{"formula": "Hf in W at 400 K", "xc": "ML-DFT (r2SCAN)", "free energy of grain boundary segregation [eV]": -0.7}